Predictions of a model fitted to DFT for known or invented materials.

formula  symmetry  case  functional  remark  result
MoO5  C2/m, no. 12  V_{O} migration, path: the easiest  ML-r2SCAN on a learned potential's paths  -  migration barrier 0.59 eV
Ca3Po3Te3PtPb4Se3  Pmmm, no. 47  -  ML-r2SCAN+rVV10  -  bulk modulus K 49.3 GPa
BiInSn6Te8  P4/mmm, no. 123  -  ML-r2SCAN+rVV10  -  bulk modulus K 46.3 GPa
Pb2Bi2O7  P21/c, no. 14  -  ML-hybrid DFT (HSE06)  -  estimated VBM–CBM gap 1.66 eV
Fm-3m Co(111) grown on Fm-3m CaO(100)  -  -  ML-r2SCAN+rVV10  this method failed a lab check  work of separation W_sep 0.99 J/m²
amorphous HfO2–Pt3Co interface  -  -  ML-DFT (r2SCAN)  a learned potential made the glass; this method failed a lab check  effective work function (EWF) 5.00 eV
(10-12)-oriented Te2Nb3O10 surface  P-31m, no. 162  -  ML-DFT (r2SCAN)  -  surface energy γ 0.34 J/m²
Fm-3m TiN(100) on Cmc21 Cs2S3(110)  -  -  ML-r2SCAN+rVV10 with HSE06 band edges  this method failed a lab check  electron barrier height 0.62 eV